Surrogate-model predictions

Q: What does surrogate HSE06 give for the N_O-K_i pair in monoclinic HfO2 [P21/c]?
A: The binding energy (positive if they attract) (N_O(-1) + K_i(+1) → N_O–K_i(0)) is 0.37 eV.

Q: What does estimated r2SCAN give for C-site Mn with an adjacent C vacancy carrying total charge 0 in 4H-SiC?
A: The hopping barrier for long-range diffusion is 4.41 eV.

Q: What does ML-HSE06 give for the S_N-Cl_i complex in w-AlN (remark: shallow levels aren't counted)?
A: The +2/+1 level, VBM-referenced is 2.52 eV.

Q: What does surrogate r2SCAN give for P interstitial with charge +1 in θ-Al2O3?
A: The energy barrier for diffusion (excluding formation) is 0.64 eV.